All values below are estimates from a machine-learned model of what the named method would give, not calculations or measurements. Some random noise has been added.

[estimated r²SCAN] The bulk-to-interface transfer energy (dopant energy at the best interface site minus that in the semiconductor) for VGe₂ on Si (110) with H at an interstitial site at the interface (remark: an idealized interface) is -1.36 eV.
Turning to the CuSe₂/Si (100) interface with interstitial Au (remark: an idealized interface), the estimated r²SCAN segregation energy per atom (most stable interface position minus a position inside the semiconductor) amounts to -2.3 eV.
Estimated r²SCAN puts the segregation energy (final minus initial energy as the dopant leaves the semiconductor interior for the best interface site) for the amorphous HfTiO₄/Si (100) interface with one Cu atom in an interstitial position (remark: an idealized interface; a learned potential made the glass) at about 0.2 eV.
The estimated r²SCAN result for the segregation energy (dopant energy at the best interface site minus that inside the semiconductor) of In substituting for Si at the Si (110) face beneath a layer of VGe₂ (CrSi2 type) (remark: an idealized interface) is about -1.47 eV.
For the segregation energy (energy change on moving the dopant from inside the semiconductor to its most stable interface site) for interstitial F placed at the V₃Ge-on-Ge (110) interface (remark: an idealized interface), the estimated r²SCAN value is -1.2 eV.
If estimated r²SCAN is used for an interstitial B atom at the boundary between Si (100) and a film of amorphous Y₀.₈Al₀.₂O₁.₅ (remark: an idealized interface; a learned potential made the glass), the resulting segregation energy (final minus initial energy as the dopant leaves the semiconductor interior for the best interface site) is -2.2 eV.
The value we adopt for the estimated r²SCAN interface segregation energy (lowest-energy interface site minus semiconductor bulk site) of an extra Cr atom between lattice sites at the junction of Ru₂Si (Co2Si type) and Ge (110) (remark: an idealized interface) is -3.21 eV.
The estimated r²SCAN data give the bulk-to-interface transfer energy (dopant energy at the best interface site minus that in the semiconductor) for substitutional Te at the junction of TiSi₂ and Ge (110) (remark: an idealized interface) as about -2.3 eV.
With estimated r²SCAN, the interface segregation energy for a single Ti interstitial placed at the amorphous Ta₀.₈Zr₀.₂O₂.₄-on-SiGe₃ (001) interface (remark: an idealized interface; a learned potential made the glass) is -2.8 eV.
This section concerns the Hf₂Ni/Si (100) interface with the Fe_i defect (remark: an idealized interface), whose minimum segregation energy (interface minus semiconductor interior, at the most favourable site) in estimated r²SCAN is -2.4 eV.
The estimated r²SCAN prediction for the interfacial dopant segregation energy of an interface between ZrGe₂ and SiGe (110) containing S occupying one Si site (remark: an idealized interface) is -2.2 eV.
When Ga on a host lattice site located at the Si (100)/CaBi₂ (relaxed from COD 7226121) boundary (remark: an idealized interface) is treated with estimated r²SCAN, the dopant segregation energy (positive if the dopant prefers the semiconductor interior to every interface site) is -0.8 eV.
Here the segregation energy (minimum dopant energy over interface sites minus its energy within the semiconductor) for S on the Si sublattice at the junction of NiSi and SiGe (110) (remark: an idealized interface) is given by estimated r²SCAN as -1.99 eV.
Q: What is the estimated r²SCAN best-site segregation energy (interface minus semiconductor interior) for a single Pd interstitial at the interface of Zr₅Ge₃ on Si (110) (remark: an idealized interface)? A: -2.23 eV.
Modelling a single S interstitial at the plane of contact between Ca₅Si₃ (relaxed from COD 1525743) and Ge (111) (remark: an idealized interface) with estimated r²SCAN, one finds that the segregation energy is about -4.0 eV.
If you need the segregation energy (negative when the best interface site is more stable than a site inside the semiconductor) for an interface between Cd (hcp) and SiGe (110) containing the Zn interstitial (remark: an idealized interface), estimated r²SCAN gives about -1.4 eV.
Estimated dopant segregation energy for an interstitial Pt atom at the interface that Si (110) forms with Hf (hcp) (remark: an idealized interface) (estimated r²SCAN): about -3.03 eV.
The segregation energy (final minus initial energy as the dopant leaves the semiconductor interior for the best interface site) obtained with estimated r²SCAN for Sn at a site normally held by Si at the plane of contact between Y₂Au and Si (100) (remark: an idealized interface) is about -0.2 eV.
